ML estimates for real and hypothetical materials (not simulated directly).

When TiIn6Si2B [Cmcm] is calculated with ML-r2SCAN, the plasma frequency is 4.01 eV.

We ran ML-r2SCAN on HfCuIn [#12] and found that its plasma frequency is 3.56 eV.

We ran ML-r2SCAN+U on BaYNiO4 [#47] and found that its plasma frequency is 2.19 eV.

When MoPd2Cu [#123] is calculated with ML-r2SCAN, the plasma frequency is 6.00 eV.

When ZrTi5Pd6 [#65] is calculated with ML-r2SCAN, the plasma frequency is 4.31 eV.

When Hf3SbN [Cmcm] is calculated with an ML model of the bands' velocities (r2SCAN, with PBEsol's spin-orbit correction), the plasma energy in r2SCAN is 2.93 eV.

When YSc2Co9P6 [#99] is calculated with ML-r2SCAN, the plasma frequency is 2.62 eV.

When Lu2Pd2Al [#127] is calculated with ML-r2SCAN, the plasma frequency is 4.29 eV.